Estimates from a network trained on simulations for real and hypothetical materials:

Zr4Ti2Sb9PRuPt8 (C2) by ML-r²SCAN => εs 23.9
In4Cu2SiGe3N10 (R3m), Ni on Si's site by ML-HSE (remark: further charges may be stable) => (+/0) charge transition level above the VBM 0.01 eV